# Neural-network predictions for materials that may not exist

With ML-r²SCAN, we obtain for non-crystalline Si0.41B0.3La0.16Zr0.13Ox (remark: a learned potential made the glass) a static dielectric constant of 8.4.

With ML-r²SCAN+rVV10, we obtain for P-4m2 AlGaAs2(001) [zincblende (100)] on Pm-3m BaSnO3(100) (remark: this method failed a lab check) a work of separation of 1.56 J/m².

Calculations on Cu(001) on HfGeO4(001) with ML-r²SCAN+rVV10 with HSE06 band edges yield an electron barrier of 1.74 eV.

Calculations on Al2CdGe2As2P4 in P2_1/c with ML-r²SCAN yield a shear modulus of 39.7 GPa.

With ML-r²SCAN, we obtain for ZnIn2Ga6 in P2/m a plasma frequency of 7.37 eV.

Calculations on YAg4Al8 in I4/mmm with ML-r²SCAN yield a bulk modulus of 100 GPa.

With ML-r²SCAN+rVV10 with HSE06 band edges, we obtain for Al(111) on corundum-structured In2O3(0001) an electron barrier of -0.74 eV.

Calculations on Ti4Sb4Mo4CN3 in I-43m with ML-r²SCAN yield a bulk modulus of 160 GPa.

Calculations on BeAl12H12 in C2/m with ML-HSEsol yield an estimated band gap of 1.04 eV.

Calculations on BaIrF6 in P6_3 with ML-r²SCAN and HSE06 yield a static permittivity of 7.0.

Calculations on the (100) surface of NaLi3LaTaS9 in Cmcm (from the bulk band edges) with ML-r²SCAN+rVV10 yield an ionization potential of 5.33 eV.

With ML-HSE, we obtain for C6O10N10F2 in P2_1/c an estimated band gap of 3.81 eV.

With ML-r²SCAN+rVV10 with HSE06 band edges, we obtain for a film of NiAl(110) on CaSb2O6(11-20) (remark: this method failed a lab check) an electron barrier of 0.71 eV.

Calculations on Sm(NH2SO3)3·2H2O in P-1 with ML-r²SCAN+rVV10 yield a bulk modulus of 31.8 GPa.

With ML-r²SCAN+rVV10, we obtain for non-crystalline Al0.66Hf0.13Ti0.13La0.08Ox (remark: a learned potential made the glass) a Young's modulus of 141 GPa.

Calculations on phosphorus-site silicon (SiP) in In3AlP4 in P-43m with an ML model of the study of a defect (r²SCAN, against HSE06's band edges) (remark: further charges may be stable) yield a defect's formation energy in mid-gap, under the growth that favours it of 1.01 eV.